# Values estimated by a neural network (not simulated directly)

With ML-r²SCAN+rVV10, we obtain for the (013) surface of ZnInGaTeSe3 [P2/m] (from the bulk band edges) an ionization energy of 5.77 eV.